Machine-learning estimates, not calculations

At the ML-estimated HSE06 level, a complex of a substitutional tellurium dopant and a vanadium interstitial in diamond cubic silicon shows a pairing energy ((Te_Si-vanadium_i)^+ from Te_Si^+ + vanadium_i^0, isolated defects minus complex) of 1.02 eV.
At the ML-predicted HSE06 level, B on Hf's site next to Sc on Hf's site in monoclinic HfO2 shows a fixed-charge binding energy (q = -3) of -0.19 eV.
According to ML-HSE06, a lithium atom at an interstitial site beside germanium on the aluminum site in alpha-Al2O3 has a binding energy of the complex formed via Ge_Al(+1) + Li_i(+1) → Ge_Al–Li_i(+2) of -0.38 eV.
At the surrogate HSE06 level, Be at an In site paired with a H_i interstitial in bixbyite In2O3 shows a binding energy with pair and constituents neutral of 2.57 eV.
At the ML-HSE06 hybrid DFT level, vanadium at the C position complexed with Mg at the Si position in 4H-carborundum shows a complex binding energy for neutral pair from neutral constituents (energy released on pairing) of 3.32 eV.
At the estimated HSE06 level, La on Zr's site next to S on O's site in HfZrO4 (Pc) (an ordered alloy) shows a binding energy of the neutral pair of 1.36 eV.